Estimates for ideal, clean interfaces

Q: What does ML-predicted r2SCAN+rVV10 give for cubic BaMoO3(100)/γ-AgI(100) (remark: this method failed a lab check: work of separation)?
A: The work of separation is 0.79 J/m².

Task: estimate the ML-predicted r2SCAN+rVV10 result for cubic ZrB12(110)/orthorhombic antiperovskite Sr3SiO(100) (remark: this method failed a lab check: work of separation).
Answer: work of separation 2.26 J/m²

Task: estimate the ML-predicted r2SCAN+rVV10 result for tetragonal Cu2ZnGeS4(001)/tetragonal Ba2OTe(001).
Answer: work of separation 1.04 J/m²

Q: What does ML-predicted r2SCAN+rVV10 give for Pm-3m Ti3InN(100) on P6/mmm SrAg5(0001)?
A: The work of separation is 2.08 J/m².

Task: estimate the ML-predicted r2SCAN+rVV10 result for cubic YSb(100)/orthorhombic VB(010).
Answer: work of separation 3.25 J/m²

Task: estimate the ML-predicted r2SCAN+rVV10 result for orthorhombic Fe3Al2Si4(010)/cubic Cs2PtCl6(110) (remark: this method failed a lab check: work of separation).
Answer: work of separation 1.54 J/m²

Q: What does ML-predicted r2SCAN+rVV10 give for spinel ZnAl2S4(110)/scheelite-type HfGeO4(001)?
A: The work of separation is 0.61 J/m².

Task: estimate the ML-predicted r2SCAN+rVV10 result for TiO2(100) (P42/mnm)/PbFCl-type LaSF(001).
Answer: work of separation 0.38 J/m²

Q: What does ML-predicted r2SCAN+rVV10 give for F-43m GaN(110) on Pm-3m RbCaF3(100)?
A: The work of separation is 1.12 J/m².

Q: What does ML-predicted r2SCAN+rVV10 give for cubic HfC(100)/tetragonal Cu2ZnGeS4(001) (remark: this method failed a lab check: work of separation)?
A: The work of separation is 1.2 J/m².

Q: What does ML-predicted r2SCAN+rVV10 give for orthorhombic MoP2(010)/tetragonal WSi2(001)?
A: The work of separation is 2.23 J/m².

Task: estimate the ML-predicted r2SCAN+rVV10 result for the AgMg(110)/monazite-type LaPO4(010) interface (remark: this method failed a lab check: a work of adhesion's change between two substrates).
Answer: work of separation 0.57 J/m²

Task: estimate the ML-predicted r2SCAN+rVV10 result for tetragonal HfSiS(001)/orthorhombic CaH2(001) (remark: this method failed a lab check: work of separation).
Answer: work of separation 0.53 J/m²

Task: estimate the ML-predicted r2SCAN+rVV10 result for β′-TaRu(101)/tetragonal Hf2Si(001).
Answer: work of separation 4.24 J/m²

Q: What does ML-predicted r2SCAN+rVV10 give for hexagonal NbB2(0001)/cubic Pd3Sn(111)?
A: The work of separation is 4.17 J/m².

Task: estimate the ML-predicted r2SCAN+rVV10 result for trigonal Te(10-10)/rhombohedral Al4C3(0001).
Answer: work of separation 0.43 J/m²

Q: What does ML-predicted r2SCAN+rVV10 give for P42/mnm GeO2(100) on R-3m B6P(10-11)?
A: The work of separation is 3.21 J/m².

Q: What does ML-predicted r2SCAN+rVV10 give for orthorhombic CrB(021)/CsCl-type NdCd(111)?
A: The work of separation is 3.47 J/m².

Task: estimate the ML-predicted r2SCAN+rVV10 result for rhombohedral PtTe(0001)/tetragonal CoSn2(110).
Answer: work of separation 0.75 J/m²

Q: What does ML-predicted r2SCAN+rVV10 give for cubic Fe4N(111)/rhombohedral La4Ti3O12(01-12) (remark: this method failed a lab check: work of separation)?
A: The work of separation is 1.61 J/m².

Task: estimate the ML-predicted r2SCAN+rVV10 result for F-43m CdS(110) on P-4m2 InGaAs2(112) [zincblende (110)].
Answer: work of separation 1.3 J/m²

Q: What does ML-predicted r2SCAN+rVV10 give for hexagonal NbN(10-11)/tetragonal TaO2(100)?
A: The work of separation is 2.58 J/m².

Task: estimate the ML-predicted r2SCAN+rVV10 result for the Li(110)/matlockite-type BiOCl(001) interface (remark: this method failed a lab check: a work of adhesion's change between two substrates).
Answer: work of separation 0.92 J/m²

Task: estimate the ML-predicted r2SCAN+rVV10 result for R-3m Bi(01-12) on P4/mmm MnPt(101).
Answer: work of separation 1.76 J/m²